Estimates for ideal, clean interfaces

## TiW (100) [bcc (100)]/GaSb (100) interface
estimated r²SCAN+rVV10 results
remark: this method failed a lab check: work of separation
work of separation: 2.91 J/m²